{"compound": "PbMgNiO4", "space_group": "Imma", "method": "ML-hybrid DFT (HSE06)", "electronic contribution to the dielectric constant": 4.2}
{"compound": "Be35AuO36", "space_group": "P3m1", "method": "ML-hybrid DFT (HSE06)", "electronic contribution to the dielectric constant": 3.2}
{"compound": "InScWO6", "space_group": "R3", "method": "ML-hybrid DFT (HSE06)", "electronic contribution to the dielectric constant": 4.6}
{"compound": "Rb3Zn2F7", "space_group": "I4/mmm", "method": "ML-hybrid DFT (HSE06)", "electronic contribution to the dielectric constant": 2.2}